ML estimates for known or invented materials (not first-principles results).

formula, symmetry, theory, figure of merit ρλ along the optimal transport axis [×10⁻¹⁶ Ω m²]
AuHfSnZn, I-4m2, ML-r²SCAN, 13.2
Au4La2Pt3Zn, P-4m2, ML-r²SCAN, 16.1
AuGaLaSr, P4mm, ML-r²SCAN, 15.9
GaInNb2Pd2Se5W5, C2/m, ML-r²SCAN, 25.0
BiCaCu, P63/mmc, ML-r2SCAN+rVV10, 320
CoPdRhTi, I-4m2, ML-r²SCAN, 10.6
Mn2Nb4Si5, Pmm2, ML-r²SCAN, 22.0
Ga2Pt9Sn, P4/mmm, ML-r²SCAN, 18.5
TiNb5Mn6, Immm, ML-r²SCAN, 13.4
Ag2CuPdSr, Imm2, ML-r²SCAN, 13.5
CaGa6, Cmcm, ML-r²SCAN, 18.4
CaLa3Sb2, P-4m2, ML-r2SCAN+rVV10, 30.2
CSnZr3, Cmcm, ML-r²SCAN, 9.1
Co15In2MnTi12, Cmmm, ML-r²SCAN, 19.1
TiZn2Sn, P4/mmm, ML-r²SCAN, 14.2
ErIn2W2, I4/mmm, ML-r²SCAN, 13.2
Al3CoIr2Zr3, P63/mcm, ML-r²SCAN, 13.8
P3Y4, P-3, ML-r2SCAN+rVV10, 28.9
Ag3B2Nb5Ni12Os, Cmmm, ML-r²SCAN, 14.9
AgSb2S4, C2/c, ML-r²SCAN, 29.5
BePt2Ta, P4/mmm, ML-r²SCAN, 10.6
LaRu2Ga3, Cmcm, ML-r²SCAN, 14.4
Ni2SnTe3, P-3m1, ML-r²SCAN, 15.1
Co3Si, Cmmm, ML-r²SCAN, 7.5
HfScPo3, Cmcm, ML-r2SCAN+rVV10, 20.3
Ca4Ag3Ge, Pmm2, ML-r²SCAN, 16.2
Ti4Ir3, I4/mmm, ML-r²SCAN, 9.8
AgAu4Zn2Si, R-3m, ML-r²SCAN, 10.1
Co4Ge2IrSc, P-4m2, ML-r²SCAN, 15.0
AgAuMo4, P2/m, ML-r2SCAN+rVV10, 8.6
Ag2Cu2Mn3S12Sn, I-42m, ML-r²SCAN, 40.2
AgLaNiSi2, P4/nmm, ML-r²SCAN, 12.8